Machine-learning estimates, not calculations

[ML-r2SCAN+rVV10] tetragonal TiGa3(001)/orthorhombic Bi2TeO5(100) junction (remark: this method failed a lab check: work of separation): W_sep = 1.2 J/m²
[ML-r2SCAN+rVV10] tetragonal TiAlN2(001) [rock salt (100)]/cubic GaSb(100) junction (remark: this method failed a lab check: work of separation): W_sep = 1.3 J/m²
[ML-r2SCAN+rVV10] Im-3m W(110) on Pnma BiF3(101) (remark: this method failed a lab check: work of separation): W_sep = 1.4 J/m²
[ML-r2SCAN+rVV10] Ga(010) on N-ended Ta2N(0001) (ε-Fe2N structure) (remark: this method has passed no lab check, and failed one on pairs that react): W_sep = 1.6 J/m²
[ML-r2SCAN+rVV10] hexagonal ScB2(0001)/cubic Na2Se(110) junction (remark: this method failed a lab check: work of separation): W_sep = 1.2 J/m²
[ML-r2SCAN+rVV10] Im-3m W(110) on R-3m RbSmSe2(10-11) (remark: this method failed a lab check: work of separation): W_sep = 1.2 J/m²
[ML-r2SCAN+rVV10] tetragonal BaTiO3(110)/cubic BaSnO3(110) junction: W_sep = 3.1 J/m²
[ML-r2SCAN+rVV10] cubic AlP(100)/cubic La2Sn2O7(100) junction: W_sep = 4.3 J/m²